K2RbLa4Y2S12 (space group No. 65) by ML-r2SCAN+rVV10 => formation energy -2.07 eV per atom
Sr2NiTeO6 (space group No. 14) by ML-r2SCAN => formation energy -2.18 eV per atom
Ti2Pd8As (space group No. 71) by ML-r2SCAN => formation energy -0.56 eV per atom
H24C30I2BrN9O12 (space group No. 2) by ML-r2SCAN+rVV10 => formation energy -0.10 eV per atom
La2(ThN2)3 (space group No. 166) by ML-r2SCAN+rVV10 => formation energy -1.77 eV per atom
Nb4TaCo3 (space group No. 59) by ML-r2SCAN => formation energy -0.04 eV per atom
RbMgScBr6 (space group No. 163) by ML-r2SCAN => formation energy -1.88 eV per atom
Bi5PoO7(AsO3)4F (space group No. 1) by ML-optB86b-vdW => formation energy -1.42 eV per atom